Machine-learning estimates, not calculations

{"compound": "hexagonal Ti2GaC(0001) on body-centered cubic V(100)", "method": "ML-predicted r2SCAN+rVV10", "ideal work of separation [J/m^2]": 3.95}
{"compound": "orthorhombic SrSn(111) on tetragonal Hf3Ge2(111)", "method": "ML-predicted r2SCAN+rVV10", "ideal work of separation [J/m^2]": 1.71}
{"compound": "cubic ScSb(100) on cubic GeTe(100)", "method": "ML-predicted r2SCAN+rVV10", "remark": "this method failed a lab check: work of separation", "ideal work of separation [J/m^2]": 1.16}
{"compound": "hexagonal ScB2(10-11) on tetragonal Sn(100)", "method": "ML-predicted r2SCAN+rVV10", "ideal work of separation [J/m^2]": 1.83}
{"compound": "cubic YMg(100) on cubic TiW(111) [bcc (111)]", "method": "ML-predicted r2SCAN+rVV10", "ideal work of separation [J/m^2]": 3.3}
{"compound": "cubic HfRu(110) on CsCl-type YAg(100)", "method": "ML-predicted r2SCAN+rVV10", "ideal work of separation [J/m^2]": 3.12}
{"compound": "Pnma CuSbS2(001) on I-42m Cu2CdSnTe4(001)", "method": "ML-predicted r2SCAN+rVV10", "ideal work of separation [J/m^2]": 0.47}
{"compound": "trigonal HfS2(0001) on rhombohedral CaCN2(11-20)", "method": "ML-predicted r2SCAN+rVV10", "ideal work of separation [J/m^2]": 0.38}